Surrogate-model predictions for known or invented materials

KNpTaO6 (space group Imma, orthorhombic), (011) slab, from the bulk band edges by ML-r2SCAN meta-GGA => VBM depth below vacuum 5.7 eV
barium orthosilicate (space group P2_1/m, monoclinic), (10-1) slab, from the bulk band edges by ML-r2SCAN meta-GGA => VBM depth below vacuum 4.4 eV
Ba2AsPO7 (space group Cm, monoclinic), (010) slab, from the bulk band edges by ML-r2SCAN meta-GGA => VBM depth below vacuum 6.0 eV
double perovskite Sr2InTaO6, (010) slab, from the bulk band edges by ML-HSE06 hybrid DFT => VBM depth below vacuum 7.6 eV
thallium tellurite (space group C2/m, monoclinic), (110) slab, from the bulk band edges by ML-r2SCAN meta-GGA => VBM depth below vacuum 5.2 eV
TiP3N6 (space group C2), (100) surface, from the bulk band edges by ML-HSE06 hybrid DFT => VBM depth below vacuum 6.4 eV
Sr2ZrTe4 (space group I4/mmm, tetragonal), (001) slab, from the bulk band edges by ML-HSE06 hybrid DFT => VBM depth below vacuum 4.9 eV
copper gallium telluride (space group I-42d, tetragonal), (001) slab, from the bulk band edges by ML-r2SCAN+rVV10 => VBM depth below vacuum 4.6 eV
C12H8O2 (space group P2_1/c, monoclinic), (101) slab, from the bulk band edges by ML-HSE06 hybrid DFT => VBM depth below vacuum 6.1 eV
Ba3YSb3 (space group C2/c), (22-1) surface, from the bulk band edges by ML-HSE06 hybrid DFT => VBM depth below vacuum 3.4 eV
Ca5P4 (space group Pnma, orthorhombic), (010) slab, from the bulk band edges by ML-HSE06 hybrid DFT => VBM depth below vacuum 4.7 eV
sodium hexafluoroarsenate (space group R-3, rhombohedral), (14-50) slab, from the bulk band edges by ML-r2SCAN meta-GGA => VBM depth below vacuum 10.6 eV
Sr6Te5Se (space group C2/m, monoclinic), (010) slab, from the bulk band edges by ML-r2SCAN+rVV10 => VBM depth below vacuum 4.7 eV
Cs2Sc2Sb2O7 (space group P-3m1, trigonal), (0001) slab, from the bulk band edges by ML-r2SCAN meta-GGA => VBM depth below vacuum 4.4 eV
Sm6MoO12 (space group R-3, rhombohedral), (10-11) slab, from the bulk band edges by ML-r2SCAN meta-GGA (remark: 4f levels left out) => VBM depth below vacuum 6.2 eV
CaCoOsO6 (space group P312, trigonal), (0001) slab, from the bulk band edges by ML-HSE06 hybrid DFT => VBM depth below vacuum 6.0 eV
MgO (space group P42/mmc), (112) surface, from the bulk band edges by ML-HSE06 hybrid DFT => VBM depth below vacuum 5.9 eV
Na9Ca2Al4GeP7 (space group P2_1/m, monoclinic), (100) slab, from the bulk band edges by ML-HSE06 hybrid DFT => VBM depth below vacuum 2.7 eV
LiZn2SiSe4 (space group I-42m, tetragonal), (001) slab, from the bulk band edges by ML-r2SCAN meta-GGA => VBM depth below vacuum 4.9 eV
Be4MnO5 (space group Pmn2_1, orthorhombic), (100) slab, from the bulk band edges by ML-HSE06 hybrid DFT => VBM depth below vacuum 5.5 eV
SrH2Te2O8 (space group P2_1/c, monoclinic), (100) slab, from the bulk band edges by ML-HSE06 hybrid DFT => VBM depth below vacuum 8.3 eV
K4(O2)F2 (space group Cmmm, orthorhombic), (100) slab, from the bulk band edges by ML-HSE06 hybrid DFT => VBM depth below vacuum 3.1 eV
SnZrO4 (space group P-1, triclinic), (001) slab, from the bulk band edges by ML-HSE06 hybrid DFT => VBM depth below vacuum 8.3 eV
Ca3UN4 (space group P2/c, monoclinic), (121) slab, from the bulk band edges by ML-HSE06 hybrid DFT => VBM depth below vacuum 4.0 eV